crystal & functional & n-type barrier height [eV] \\
\hline
Re(0001) on Sb2O3(100) (valentinite structure) & ML-r2SCAN+rVV10 with HSE06 band edges & 1.2 \\
Ta(110) coating on X2 oxyorthosilicate-type Y$_{2}$SiO$_{5}$($\bar{1}$11) & ML-r2SCAN+rVV10 with HSE06 band edges & 2.3 \\